Estimates for ideal, clean interfaces

| Formula | Functional | Interface separation energy [J m-2] |
|---|---|---|
| Pm-3m YbHg(100) on Cmc21 WP2(010) | estimated r²SCAN+rVV10 | 2.62 |